Machine-learning estimates, not calculations

cubic CoSi2 (111) on top of rock-salt KF (100)
functional: ML-predicted r²SCAN+rVV10
remark: this method failed a lab check: work of separation
ideal work of separation: 0.4 J/m^2

Im-3m W(110) on I41/amd Mg2NF(001)
functional: ML-predicted r²SCAN+rVV10
remark: this method failed a lab check: work of separation
ideal work of separation: 1.5 J/m^2

hexagonal YCu5 (0001) on top of cubic AuZn (111)
functional: ML-predicted r²SCAN+rVV10
ideal work of separation: 2.9 J/m^2

Pnma Ni2Ge(101) on R-3m Sb2Te3(0001)
functional: ML-predicted r²SCAN+rVV10
remark: this method failed a lab check: work of separation
ideal work of separation: 1.2 J/m^2

orthorhombic InGaN2 (010) [wurtzite (10-10)] on top of orthorhombic CuSbS2 (100)
functional: ML-predicted r²SCAN+rVV10
ideal work of separation: 1.1 J/m^2

tetragonal WB (001) on top of orthorhombic CuSbS2 (001)
functional: ML-predicted r²SCAN+rVV10
remark: this method failed a lab check: work of separation
ideal work of separation: 1.5 J/m^2

Fm-3m CoSi2(111) on P4/mbm Ta3B2(110)
functional: ML-predicted r²SCAN+rVV10
ideal work of separation: 4.2 J/m^2

Fm-3m RbF(100) on P21/m ZrSe3(001)
functional: ML-predicted r²SCAN+rVV10
ideal work of separation: 0.2 J/m^2

tetragonal BaMoO4 (001) on top of cubic MgAl2O4 (100)
functional: ML-predicted r²SCAN+rVV10
ideal work of separation: 2 J/m^2

α2-Ti3Al (0001) on top of hexagonal SrAg5 (0001)
functional: ML-predicted r²SCAN+rVV10
ideal work of separation: 2.8 J/m^2

P4/mbm Nb3Si2(110) on Pm-3n V3Sb(110)
functional: ML-predicted r²SCAN+rVV10
ideal work of separation: 5.7 J/m^2

film of Pt3Sn (111) on BiOCl (001)
functional: ML-predicted r²SCAN+rVV10
remark: this method failed a lab check: a work of adhesion's change between two substrates
ideal work of separation: 0.4 J/m^2

fcc Co (100) on top of rhombohedral CsICl2 (11-20)
functional: ML-predicted r²SCAN+rVV10
remark: this method failed a lab check: work of separation
ideal work of separation: 1.8 J/m^2

cubic PdCu3 (111) on top of orthorhombic In4Te3 (010)
functional: ML-predicted r²SCAN+rVV10
remark: this method failed a lab check: work of separation
ideal work of separation: 0.9 J/m^2

Pmmn Ag3Sn(001) on P21/m Pt6Si5(001)
functional: ML-predicted r²SCAN+rVV10
ideal work of separation: 2.3 J/m^2

fcc Cu (110) on top of orthorhombic AlGaN2 (100) [wurtzite (11-20)]
functional: ML-predicted r²SCAN+rVV10
remark: this method failed a lab check: work of separation
ideal work of separation: 1.9 J/m^2